However they are worded, all statements below give machine-learned estimates of the named method's results, not calculations or measurements. Some random noise has been added.

Within the ML-r2SCAN+rVV10 approximation, the relaxed adhesion energy (work per area to split the interface, minimized over which surface keeps the impurity) for Ta(110)/AlN(11-20) (wurtzite structure) with 2.5 atoms/nm² of C between film and substrate (remark: this method failed its lab check) takes the value 2.46 J/m².
When the La(111)/fluorite-type CaF2(110) stack with Ti at a coverage of 1.50 ML between the layers (remark: not checked against measurements) is treated with ML-r2SCAN, the relaxed interfacial work of separation is 0.92 J/m2.
ML-r2SCAN+rVV10 puts the relaxed work of adhesion for an overlayer of Mo(110) on HfO2(101) (tetragonal zirconia structure) with 3.0e14 atoms/cm² of H at the buried interface (remark: this method failed a lab check: a work of adhesion's change between two substrates) at 1.6 J/m².
The table lists the ML-r2SCAN+rVV10 relaxed interfacial work of separation for the Sb(0001)/β-gallia-type Al2O3(100) interface with O at a coverage of 2/3 ML (remark: this method failed a lab check: a work of adhesion's change between two substrates) as 0.6 J/m2.
Estimated relaxed work of adhesion for Cr(110) on GeO2(110) (rutile structure) with Cl at a coverage of 0.42 ML trapped beneath the film (remark: this method failed a lab check: a work of adhesion's change between two substrates) (ML-r2SCAN+rVV10): about 0.4 J/m².
Based on ML-r2SCAN, the relaxed interfacial work of separation for an overlayer of Ni(111) on Al2O3(100) (β-gallia structure) with an amount of F equivalent to 1/3 ML at the buried interface (remark: not checked against measurements) is estimated at 0.44 J/m².
For the work of separation after relaxation for CuZn(110) on CuAl2-type Ni2B(101) with S at a coverage of 0.38 ML trapped beneath the film (remark: not checked against measurements), the ML-r2SCAN value is about 1.1 J/m2.
The work of separation (relaxed, with the impurity staying on whichever surface gives the lower energy) obtained with ML-r2SCAN+rVV10 for the W(110)-on-tugarinovite-type WO2(111) interface carrying Mg at 13.7 atoms per nm² (remark: this method has passed no lab check, and failed one on pairs that react) is 2.16 J/m2.
Property: work of separation; system: an overlayer of Pt(111) on rock salt-type VN(001) with 3.3e14 atoms/cm² of F at the buried interface (remark: this method has passed no lab check, and failed one on pairs that react); ML-r2SCAN+rVV10 value: 0.7 J/m2.
